Machine-learning estimates, not calculations

Q: What does ML-r2SCAN+rVV10 give for P4/mmm CoPt(100) on Pm-3m BaNbO3(100)?
A: The ideal work of separation (W_sep) is 2.8 J/m2.

Q: What does ML-r2SCAN+rVV10 give for cubic SnTe (111) on top of cubic HfO2 (110)?
A: The ideal work of separation (W_sep) is 0.6 J/m2.

Q: What does ML-r2SCAN+rVV10 give for I4/mmm VNi3(001) on Fm-3m Ag(100)?
A: The ideal work of separation (W_sep) is 3 J/m2.

Task: estimate the ML-r2SCAN+rVV10 result for hexagonal Tb (10-10) on top of cubic TiIr3 (100).
Answer: ideal work of separation (W_sep) 4.7 J/m2

Q: What does ML-r2SCAN+rVV10 give for Fd-3m Bi2Ir2O7(110) on Fm-3m K2S(110) (remark: this method failed a lab check: work of separation)?
A: The ideal work of separation (W_sep) is 1.2 J/m2.

Task: estimate the ML-r2SCAN+rVV10 result for tetragonal TiAl3 (112) on top of rhombohedral SrCeN2 (10-14) (remark: this method failed a lab check: work of separation).
Answer: ideal work of separation (W_sep) 1.8 J/m2

Task: estimate the ML-r2SCAN+rVV10 result for trigonal Pr2O3 (0001) on top of tetragonal Bi2O2Se (101).
Answer: ideal work of separation (W_sep) 0.6 J/m2

Task: estimate the ML-r2SCAN+rVV10 result for rhombohedral Mo3Te4 (10-11) on top of orthorhombic Nb2B3 (010).
Answer: ideal work of separation (W_sep) 2.3 J/m2

Task: estimate the ML-r2SCAN+rVV10 result for cubic LaMg2 (100) on top of cubic LaMg3 (111).
Answer: ideal work of separation (W_sep) 1.6 J/m2

Task: estimate the ML-r2SCAN+rVV10 result for a Ti (0001)/MoN (10−11) (δ-MoN type) stack (remark: this method has passed no lab check, and failed one on pairs that react).
Answer: separation work 5.4 J/m2

Task: estimate the ML-r2SCAN+rVV10 result for tetragonal RuO2 (110) on top of tetragonal ThCl4 (001) (remark: this method failed a lab check: work of separation).
Answer: ideal work of separation (W_sep) 1.1 J/m2

Task: estimate the ML-r2SCAN+rVV10 result for trigonal IrGe4 (10-11) on top of orthorhombic BaTiO3 (010) (remark: this method failed a lab check: work of separation).
Answer: ideal work of separation (W_sep) 0.8 J/m2

Q: What does ML-r2SCAN+rVV10 give for R-3 Mo3Te4(10-11) on P3121 GeO2(01-11) (remark: this method failed a lab check: work of separation)?
A: The ideal work of separation (W_sep) is 1.1 J/m2.

Q: What does ML-r2SCAN+rVV10 give for cubic YPd3 (111) on top of rhombohedral NiS (11-20)?
A: The ideal work of separation (W_sep) is 2.2 J/m2.

Task: estimate the ML-r2SCAN+rVV10 result for tetragonal Zr3Si (100) on top of tetragonal BiOI (001) (remark: this method failed a lab check: work of separation).
Answer: ideal work of separation (W_sep) 1 J/m2

Task: estimate the ML-r2SCAN+rVV10 result for cubic HoTl (110) on top of cubic TiN (100).
Answer: ideal work of separation (W_sep) 1.7 J/m2

Q: What does ML-r2SCAN+rVV10 give for Pm-3n Nb3Sn(111) on Im-3m Mo(100)?
A: The ideal work of separation (W_sep) is 4.7 J/m2.

Q: What does ML-r2SCAN+rVV10 give for hexagonal MoN (11-20) on top of cubic ScF3 (110) (remark: this method failed a lab check: work of separation)?
A: The ideal work of separation (W_sep) is 1.2 J/m2.

Q: What does ML-r2SCAN+rVV10 give for orthorhombic NbB (010) on top of cubic ScPdSb (100) (remark: this method failed a lab check: work of separation)?
A: The ideal work of separation (W_sep) is 2.8 J/m2.

Q: What does ML-r2SCAN+rVV10 give for Fm-3m Ag(100) on C2/m BiSe2(100) (remark: this method failed a lab check: work of separation)?
A: The ideal work of separation (W_sep) is 1.2 J/m2.

Q: What does ML-r2SCAN+rVV10 give for cubic NiSi2 (111) on top of cubic SrTl (110)?
A: The ideal work of separation (W_sep) is 1.8 J/m2.

Task: estimate the ML-r2SCAN+rVV10 result for tetragonal TaAs (001) on top of cubic BP (110) (remark: this method failed a lab check: work of separation).
Answer: ideal work of separation (W_sep) 3.5 J/m2

Q: What does ML-r2SCAN+rVV10 give for Fd-3m LiZn(100) on R-3m Y2C(0001)?
A: The ideal work of separation (W_sep) is 1.7 J/m2.

Task: estimate the ML-r2SCAN+rVV10 result for tetragonal AgAlTe2 (101) on top of cubic BeSe (110).
Answer: ideal work of separation (W_sep) 0.2 J/m2